A fitted model's guesses for materials that may not exist

Q: What does ML-r2SCAN give for tetragonal LaNiAl4 in P-4m2?
A: The estimated band-gap energy is 0.00 eV.

Q: What does ML-G0W0 with spin-orbit coupling give for tetragonal ZrAl2TeO7 in I-4m2?
A: The estimated band-gap energy is 4.44 eV.

Q: What does ML-r2SCAN give for TcIn deposited on amorphous HfO2 (remark: a learned potential made the glass)?
A: The work of adhesion Wad for rigid separation is 0.50 J m⁻².

Q: What does ML-r²SCAN+rVV10 give for fcc Pt (111) deposited on hexagonal PdTe (10-10) (remark: this method failed a lab check)?
A: The work per unit area to separate the interface into two free surfaces is 2.23 J m⁻².